| Crystal | Space group | System | Method | Remark | Result |
|---|---|---|---|---|---|
| rhombohedral Dy15GaO24 | R3 | - | ML-r2SCAN | 4f levels left out | predicted band gap 4.2 eV |
| orthorhombic K2IrCOI5 | Pnma | (100) facet, from the bulk band edges | ML-HSE06 | - | ionization potential 6.2 eV |
| a-Al2O3 with a crystalline Ta3Ni overlayer | - | - | ML-r2SCAN | a learned potential made the glass; this method failed a lab check | effective work function 4.0 eV |
| CdSe/GaSb on In0.75Al0.25As(001) | - | - | ML-HSE06 with spin–orbit coupling | this method failed a lab check | electron barrier from the first layer into the second 0.8 eV |
| β-Al0.5In0.25Ga1.25O3/β-AlGaO3 on β-Al0.25Ga1.75O3(−201) | - | - | an ML model of a dielectric-dependent hybrid with spin–orbit coupling | this method failed a lab check | electron barrier from the first layer into the second 0.6 eV |
| a-SiO2 with a Pt3Y overlayer | - | - | ML-r2SCAN | a learned potential made the glass; this method failed a lab check | effective work function 4.2 eV |
| TiN(100)/Cu3TaSe4(110) | - | - | ML-r2SCAN+rVV10 with HSE06 band edges | this method failed a lab check | electron barrier 0.8 eV |
| Ca7CdZr12O32 | Cm | - | ML-r2SCAN | - | predicted band gap 4.2 eV |